A fitted model's guesses for materials that may not exist (not calculations)

With ML-r2SCAN, we obtain for Hf2Pt9Sn [P4/mmm] a bulk modulus B0 of 237 GPa.